# Properties predicted by machine learning (not first-principles results)

| compound | symmetry | theory | formation enthalpy [eV/atom] |
|---|---|---|---|
| gadolinium arsenide | Fm-3m, No. 225 | ML-r²SCAN+rVV10 | -1.77 |
| IrPt5 | C2/m | ML-r2SCAN meta-GGA | 0.06 |
| Au2HoLa3As4 | R-3m, No. 166 | ML-r2SCAN meta-GGA | -1.43 |
| Zn8Rh4Mg | I4/mmm, No. 139 | ML-r2SCAN meta-GGA | -0.39 |
| GaSnCl3 | P-3m1 | ML-r²SCAN+rVV10 | -1.04 |
| Bi9Ac6Se6S11 | I-42m, No. 121 | ML-r²SCAN+rVV10 | -1.33 |
| Fe2Zr4C | Fd-3m, No. 227 | ML-r2SCAN meta-GGA | -0.27 |
| ScSbO3 | C2/c, No. 15 | ML-r2SCAN meta-GGA | -2.60 |
| Re2TlKO8 | P-1, No. 2 | ML-r2SCAN meta-GGA | -1.86 |
| BeMg2Cl2F4 | I41/amd, No. 141 | ML-r²SCAN+U+rVV10 | -3.17 |
| ScWN3 | R3c | ML-HSE06 hybrid DFT | -0.94 |
| Y3In2Sc4 | P-3m1, No. 164 | ML-r2SCAN meta-GGA | -0.29 |
| Zn2MgN2 | Pbcn, No. 60 | ML-r2SCAN meta-GGA | -0.32 |
| Sc2Ti4In3N3 | C2/c | ML-r2SCAN meta-GGA | -1.27 |
| Au6Zn6URb4O14 | Cmc21, No. 36 | ML-r2SCAN meta-GGA | -1.39 |
| Pt5La2B | I4mm, No. 107 | ML-r2SCAN meta-GGA | -1.00 |